Estimates for ideal, clean interfaces

estimated r2SCAN+rVV10 predicts that Ir(100) (Fm-3m) covered by Y₄C₅(100) (Pbam) has a work of separation W_sep of 3.21 J m⁻².

estimated r2SCAN+rVV10 predicts that P-3m1 CaZn2As2(0001) on C2/m ZnV2O6(201) has a work of separation W_sep of 0.73 J m⁻².

estimated r2SCAN+rVV10 gives Si(110) (Fd-3m) covered by MgAg(110) (Pm-3m) (remark: this method failed a lab check: work of separation) a work of separation W_sep of 2.1 J m⁻².

estimated r2SCAN+rVV10 predicts that Co₂Al₉(101) (P2₁/c) covered by Ta₂C(0001) (P-3m1) has a work of separation W_sep of 4.48 J m⁻².